ML-r2SCAN+rVV10 with HSE06 band edges gives Cu(111)/LaInO3(001) (orthorhombic perovskite type) an electron barrier of 1.62 eV.
ML-DFT (r2SCAN) gives Sc2AgGe2 (space group P4/mbm) a plasma frequency of 3.36 eV.
ML-r2SCAN+rVV10 with HSE06 band edges gives the Mo(110)/monolayer phosphorene contact (remark: this method failed a lab check) an electron barrier of 0.61 eV.
ML-r2SCAN+rVV10 gives cubic antiperovskite Mg3PN an estimated band gap of 2.24 eV.
ML-r2SCAN+U gives Na6V2SiTe6O25 (space group R3c) a hole mass of 8.9 m_e.
ML-DFT (r2SCAN) gives a Tb contact to GaP(100) an interface energy of -3.28 J/m².
an ML model of a dielectric-dependent hybrid + SOC predicts that the β-(Al0.375Ga0.625)2O3/β-Al0.25In0.25Ga1.5O3 interface grown on β-Al0.25In0.5Ga1.25O3(010) (remark: this method failed a lab check) has an electron barrier from the first layer into the second of -0.66 eV.
ML-r2SCAN+rVV10 with HSE06 band edges predicts that monolayer GaTe on Ga(010) (remark: this method failed a lab check) has an electron barrier of 0.66 eV.
ML-hybrid DFT (HSE06) gives amorphous Al48Si37Y15 oxide (remark: a learned potential made the glass) an estimated gap with tail states of 5.62 eV.
ML-DFT (r2SCAN) gives chromium nickel antimonide (CrNi6Sb) (space group P-62m) a resistivity at 300 K of 50 μΩ cm.
ML-r2SCAN+rVV10 with HSE06 band edges gives Immm Na2PtO2(001) on Fm-3m ThO2(110) a valence offset (film less substrate) of 1.80 eV.
ML-DFT (r2SCAN) predicts that the (110) surface plane of cerium mercury oxide (Ce3HgO) (space group Pm-3m) has a work function of 2.70 eV.
ML-DFT (r2SCAN) predicts that monazite SmPO4 has a mean electron mass of 1.49 electron masses.
ML-DFT (r2SCAN) predicts that glassy Al36.6Y3.5La3.5O38.3N18 (remark: a learned potential made the glass) has a static dielectric constant of 11.6.
ML-r2SCAN+rVV10 predicts that TiSi2(010) (Cmcm) on a Ti3InN(100) (Pm-3m) substrate (remark: this method failed a lab check) has a work of separation of 3.81 J/m².
ML-r2SCAN+U predicts that barium magnesium nickel oxide (Ba2Mg3NiO6) (space group P-6m2) has an estimated band gap of 2.45 eV.
ML-r2SCAN+rVV10 with HSE06 band edges gives Ag(001)/BaO(001) (rock salt type) an electron barrier of 1.80 eV.
an ML model of the study of adsorption in HSE06+D4 (starting from r2SCAN+rVV10's structures) predicts that the (110) surface of CrFe (space group Fd-3m) has an adsorption energy of O by HSE06+D4 of -1.82 eV.
ML-DFT (r2SCAN) predicts that amorphous Zn68In22Zr10 oxide (remark: a learned potential made the glass) has a static dielectric constant of 15.0.
ML-DFT (r2SCAN) predicts that HfPtP (space group Pnma) (remark: without LO-TO splitting) has a top optical phonon of 358 cm⁻¹.
ML-DFT (r2SCAN) gives the point defect v_O^0 in yttrium tantalum oxide (YTa7O19) (space group P-6c2) (O-rich conditions) a defect formation energy of 4.85 eV.
ML-r2SCAN+rVV10, quasi-harmonic to first order gives yttrium scandium selenide (Y3Sc3Se10) (space group P1) a mean linear thermal expansion at 300 K by r2SCAN of 12.1 10⁻⁶/K.
ML-hybrid DFT (HSE06) predicts that Au on Te's site in B3 BeTe (remark: further charges may be stable) has a transition level above valence band (0/-1) of 1.07 eV.
ML-r2SCAN+rVV10 predicts that Th(100) (Fm-3m) on a Ca2SiO4(110) (Pnma) substrate, lattice match 2 (remark: this method failed a lab check) has a work of separation of 1.14 J/m².
ML-r2SCAN+rVV10 with HSE06 band edges gives the Mg(0001)/monolayer α-In2Se3 (octahedral In down) contact (remark: this method failed a lab check) an electron barrier of -0.30 eV.
ML-r2SCAN+rVV10 predicts that SrLa5Bi3Rh3 intermetallic (space group Cm) has a plasma frequency of 1.79 eV.
ML-DFT (r2SCAN) gives K3Rb5Sn2Bi4 (space group R-3c) (remark: without LO-TO splitting) a top optical phonon of 163 cm⁻¹.
ML-r2SCAN+U gives Y2GeMnO6 (space group C2/m) an estimated band gap of 2.66 eV.
ML-r2SCAN with HSE06 band edges gives the point defect C_O in GeO2 (space group Pbcn) (at the allowed chemical potentials that minimize its formation energy) (remark: further charges may be stable) a formation energy with Fermi level in mid gap of 4.03 eV.
ML-r2SCAN with HSE06 band edges gives the point defect H_i in BaAuTeF (space group Cmme) (remark: further charges may be stable) a transition level above valence band (0/-1) of 0.78 eV.
ML-r2SCAN+rVV10 with HSE06 band edges gives Pm-3m CsCl(110) on Fm-3m Li2Se(110) a valence offset (film less substrate) of -2.46 eV.
ML-DFT (r2SCAN) predicts that Na2Nb2Ge3Te12 (space group Ima2) has a bulk modulus of 19.3 GPa.